Approximate values from a learned model for materials that may not exist (not first-principles results)

When MoNi<sub>2</sub>O<sub>15</sub>V<sub>4</sub> (space group P-1) is calculated with ML-r2SCAN+U and HSE06, the static dielectric constant is 15.3.
When amorphous Si73La21B6 oxynitride with 55% N is calculated with ML-r2SCAN+rVV10 (remark: a learned potential made the glass), the tensile modulus is 123 GPa.
We ran ML-DFT (r2SCAN) on BaZrSn (space group P4/nmm) and found that its elastic shear modulus is 19.3 GPa.
When SSe<sub>3</sub>Zn<sub>4</sub> (space group Pmm2) is calculated with ML-B3LYP, the ε<sub>∞</sub> is 5.83.